Approximate values: calculated results with some random noise added.

Our approximate HSE06 estimate of the association energy (neutral defects, energy released on pairing) for an In-on-Hf substitution next to a Si-on-Hf substitution in monoclinic HfO$_2$ (P2$_1$/c) is 1.15 eV.
For reference, the approximate HSE06 association energy (neutral defects, energy released on pairing) for a B-on-Si substitution next to a B-on-Si substitution in beta-Si$_3$N$_4$ (remark: the host may rearrange around B_Si–B_Si(0)) is 1.4 eV.
The predicted association energy (neutral defects, energy released on pairing) for Ge on Si's site next to Si on N's site in beta-Si3N4 (P63/m) (remark: Ge_Si–Si_N(0) can rearrange into a lower defect; Ge_Si–Si_N can rearrange into a lower defect), using approximate HSE06, is 1.86 eV.
With the approximate HSE06 functional, the association energy (neutral defects, energy released on pairing) for C on O's site next to Mg on Al's site in α-Al2O3 (R-3c) works out to about 2.41 eV.
We report the approximate HSE06 association energy (neutral defects, energy released on pairing) for a N-on-Te substitution next to a N-on-Te substitution in ZnTe (remark: a lower state of N_Te–N_Te(-1) may be missing) as about 0.04 eV.
Approximate HSE06 association energy (neutral defects, energy released on pairing) for a Si-on-B substitution next to a Si-on-B substitution in hexagonal BN: about 1.61 eV.
The short answer is that the approximate HSE06 association energy (neutral defects, energy released on pairing) for a Ca-on-Al substitution next to a Ga-on-Al substitution in alpha-Al$_2$O$_3$ (R$\bar{3}$c) is about -0.12 eV.
In approximate HSE06, the association energy (neutral defects, energy released on pairing) associated with a substitutional B dopant next to a substitutional Ge dopant in cubic diamond (C) is about 0.85 eV.
Approximate HSE06 puts the association energy (neutral defects, energy released on pairing) for a Nb-on-Ti substitution next to an Y-on-Ti substitution in anatase TiO$_2$ (I4$_1$/amd) at 3.2 eV.
What does approximate HSE06 give for the association energy (neutral defects, energy released on pairing) of an interstitial H atom next to an interstitial H atom in anatase TiO$_2$? -0.08 eV.
Within approximate HSE06, the association energy (neutral defects, energy released on pairing) for Bi on Si's site next to N on Si's site in diamond cubic Si (Fd-3m) comes to about 1.7 eV.
Approximate HSE06 association energy (neutral defects, energy released on pairing) for an In-on-Zn substitution next to a Si-on-Zn substitution in ZnO: about -0.55 eV.
If you need the association energy (neutral defects, energy released on pairing) for an Ag-on-Cd substitution next to an In-on-Cd substitution in CdTe, approximate HSE06 gives about 1.95 eV.
For the association energy (neutral defects, energy released on pairing) of a Li-on-Mg substitution next to a N-on-O substitution in MgO, approximate HSE06 yields 1.4 eV.
Q: What is the approximate HSE06 association energy (neutral defects, energy released on pairing) for a La-on-Hf substitution next to an O-site vacancy in ordered Hf$_{0.5}$Zr$_{0.5}$O$_2$ (Pc, chemically ordered alloy)? A: 3.9 eV.
We report the approximate HSE06 association energy (neutral defects, energy released on pairing) for Al on Si's site next to P on Si's site in diamond cubic Si (Fd-3m) as about 2.6 eV.
